Estimates, from a fitted model

ML-estimated fundamental gap [eV]:
YSGaO₂, 3.60
Sb₄S₇Hg, 1.63
TaSeBr₃, 1.45
MnH7Te3BrO7, 2.93
TlGeF₃, 4.32
CrP0.8As0.2S3, 1.37
BrYS, 3.85
NaH4C2.95Zr0.05N3O4, 4.81
Ir₀.₉₄Rh₀.₀₆S₂, 0.86
Ca2GeSe2S2 (Ama2), 2.62
Cu₂ZnSn₀.₆Ge₀.₄S₄, 1.69
cubic Li₀.₆Cs₀.₄I (Fm3̄m, cubic), 5.70
Cd2LaLi5S6, 3.06
Cs₂SnBr₁.₅₂Cl₄.₄₈, 3.97
As2WSe6 (P-1), 1.24
Ca₁₀Si₁₆(B₂O₁₇)₃, 7.82
KBa₂Cu₃O₅, 1.09
Mg₂SiS₄, 4.27
CrSnTe₃, 0.20
NiAg2SnS4 (Pc), 1.20
Sn₀.₁₂Si₀.₈₈, 0.87
VZn₂FeO₀.₉S₅.₁, 1.54
TiMnCo2O6, 1.51
orthorhombic Cu₂MnSbS₄ (Pmn2₁, orthorhombic), 1.58